These notes report only estimates from a machine-learned model of what the named methods would give, not calculations or measurements. Some random noise has been added.

In estimated HSE06, the neutral-interstitial binding energy associated with the Hf interstitial bound to a vacancy whose nearest neighbours include four Bi in diamond cubic Si (Fd3̄m) is 0.8 eV.
In estimated HSE06, the interstitial binding energy (relative to the existing neutral cluster and a distant neutral interstitial, positive if bound) associated with Si containing interstitial H attached to a vacancy decorated with three C on adjacent substitutional sites is 3.1 eV.
The estimated HSE06 data give the binding energy (positive if they attract) (between neutral defects) for the Ta_i-As_Ge complex in α-germanium as 0.4 eV.
Next is As on Si's site next to interstitial Sc in diamond cubic Si (Fd-3m), where estimated HSE06 puts the binding energy of the complex (neutral pair from neutral constituents, energy cost of separating the pair) at 0.1 eV.
When Pd at a substitutional site adjacent to the W interstitial in Ge (germanium) is treated with estimated HSE06, the association energy (positive = bound) for neutral pair from neutral constituents is 2.1 eV.
If estimated HSE06 is used for a Se–B defect pair (Se_Si–B_i) in zinc-blende SiGe (ordered alloy structure), the resulting Eb for neutral pair from neutral constituents (positive = bound) is 0.9 eV.
In the case of the (Co_Ge + Co_Ge) complex in zinc-blende Si0.5Ge0.5 (F-43m, ordered mixed crystal), the binding energy (positive if they attract) (between neutral defects) from estimated HSE06 is 0.1 eV.
In this work, the sequential binding energy (energy with which the preformed neutral cluster holds one further neutral interstitial) for diamond cubic Si (#227) containing a single Fe interstitial attached to the AsV cluster at the estimated HSE06 level is about 4.0 eV.
Using estimated HSE06, we find that the neutral-interstitial binding energy for an interstitial C atom added to a cluster of one Mg substituted next to a vacancy in diamond-cubic Ge is 3.73 eV.
Method: estimated HSE06; property: E_bind (neutral pair from neutral constituents, positive = bound); structure: Ru on Ge's site next to Sc on Si's site in zinc-blende SiGe (F-43m, an ordered alloy); value: 1.7 eV.
Next is a vanadium interstitial defect neighboring substitutional Pd in α-germanium, where estimated HSE06 puts the binding energy (positive if they attract) (between neutral defects) at about 2.1 eV.
The estimated HSE06 value of the binding energy (neutral pair from neutral constituents, isolated defects minus complex) for a defect pair of Pt in an interstitial position and vanadium in an interstitial position in zinc-blende Si₀.₅Ge₀.₅ (chemically ordered alloy) is about 1.04 eV.
This section concerns an interstitial Pd atom added to the Se3V cluster in diamond-cubic germanium, whose incremental binding energy (separate cluster and interstitial minus the combined complex, all neutral) in estimated HSE06 is about 1.5 eV.
Result for an extra Ni atom between lattice sites trapped by the vacancy-centred Bi2V cluster in diamond-cubic Ge (Fd$\bar{3}$m), estimated HSE06 level, interstitial trapping energy (energy before capture minus energy after, neutral charge states throughout): about 2.09 eV.
At the estimated HSE06 level, the binding energy (positive if they attract) (between neutral defects) for the Se_Ge–Cd_Ge complex in diamond-cubic germanium is about 1.9 eV.
The interstitial detachment energy (cost of moving the added interstitial far from the cluster, all species neutral) for the complex formed when a single S interstitial joins the dopant-decorated vacancy CV in diamond cubic Si (Fd-3m), according to estimated HSE06, is about 5.5 eV.
If you need the binding energy (positive if they attract) (between neutral defects) for the aluminum-boron pair (Al_i–B_Ge) in germanium, estimated HSE06 gives 1.33 eV.
